## PbGe2O6 [Pbcn]
ML-DFT-HSE06 results
estimated energy band gap: 2.2 eV

## Fe2Ni7 [P-31m], (Ni_Fe + Fe_Ni) defect complex, charge: 0
ML-DFT-r2SCAN results
ΔE for site exchange of a nearby atom pair: 0.0 eV